Machine-learning estimates, not calculations

Formula	Case	Theory	Binding energy (positive if they attract) (between neutral defects) [eV]
monoclinic HfO2	I substituting for O neighboring an O self-interstitial (I(O)–O(i))	ML-estimated HSE06	3.54
AlN	La substituting for Al neighboring Zr substituting for Al (La(Al)–Zr(Al))	ML-predicted HSE06	0.29